| formula | space group | system | functional | remark | result |
|---|---|---|---|---|---|
| Tl in the Rh matrix (T = 900 K) | - | - | ML-r2SCAN | - | GB segregation free energy -0.78 eV |
| Sr2GaGe | P21/m | - | ML-PBEsol | - | resistivity ρ at 300 K 89 μΩ·cm |
| Ba3Mn | No. 62 | Mn–Ba antisite pair, charge: 0 | ML-r2SCAN | - | antisite pair formation energy (nearby sites) 1.93 eV |
| InOCl bilayer | - | - | ML-r2SCAN+rVV10 | this method failed a lab check | work of adhesion (Wad) 0.211 J m-2 |